Surrogate-model predictions

estimated r²SCAN+rVV10 predicts that AgMg(110) on SiO2(001) (α-cristobalite structure) (remark: this method failed a lab check: a work of adhesion's change between two substrates) has an interfacial cleavage energy of 1.86 J m-2.
estimated r²SCAN+rVV10 gives Cmcm SrSn(111) on P-3m1 Sc2C(01-11) a work of separation (WoS) of 1.54 J m-2.
estimated r²SCAN+rVV10 predicts that the Cu3Au-type HfIr3(111)/tetragonal SnO2(101) interface (remark: this method failed a lab check: work of separation) has a work of separation (WoS) of 3.01 J m-2.
estimated r²SCAN+rVV10 predicts that the cubic LiZn(110)/hexagonal BaAgP(10-10) interface (remark: this method failed a lab check: work of separation) has a work of separation (WoS) of 0.97 J m-2.
estimated r²SCAN+rVV10 predicts that the cubic Pd13Te3(111)/NaCl-type InTe(111) interface has a work of separation (WoS) of 2.5 J m-2.
estimated r²SCAN+rVV10 gives the tetragonal SrMoO4(001)/cubic ZnS(100) interface a work of separation (WoS) of 0.85 J m-2.
estimated r²SCAN+rVV10 predicts that the tetragonal Mo2N(101)/orthorhombic TcP3(100) interface (remark: this method failed a lab check: work of separation) has a work of separation (WoS) of 3.86 J m-2.
estimated r²SCAN+rVV10 predicts that I4/mcm CoSn2(100) on Pm-3n W(111) has a work of separation (WoS) of 3.9 J m-2.
estimated r²SCAN+rVV10 predicts that the face-centered cubic Pd(110)/monoclinic ScNbO4(110) interface (remark: this method failed a lab check: work of separation) has a work of separation (WoS) of 1.09 J m-2.
estimated r²SCAN+rVV10 predicts that the α-Al(100)/cubic CsBr(100) interface (remark: this method failed a lab check: work of separation) has a work of separation (WoS) of 0.17 J m-2.
estimated r²SCAN+rVV10 predicts that Pnnm FeAs2(001) on P-3m1 Mg3Nb6O11(0001) has a work of separation (WoS) of 1.44 J m-2.
estimated r²SCAN+rVV10 gives the tetragonal La2O2Te(101)/tetragonal Tb2O2Te(101) interface a work of separation (WoS) of 1.91 J m-2.